Machine-learning estimates, not calculations

monoclinic hafnium oxide in P21/c, N–Li defect pair (N_i–Li_Hf) / ML-predicted HSE06 / Eb for (Li_Hf-N_i)⁰ from Li_Hf²⁻ + N_i²⁺ (positive means attraction): 3.75 eV
4H-SiC in P63mc, As on Si's site next to In on Si's site / ML-estimated HSE06 (remark: shallow levels aren't counted) / Ec − ε(+/0): 3.12 eV